Rough figures, taken from calculations and perturbed at random

1. HfZrO4 (space group Pc), C_O substitution paired with Ti at a Hf site, an ordered alloy: approximate HSE06 (remark: the host may rearrange around C_O–Ti_Hf(+6); C_O–Ti_Hf(+6) may not be converged; the host may rearrange around C_O–Ti_Hf(+4)) transition level above valence band (+6/+4) 2.05 eV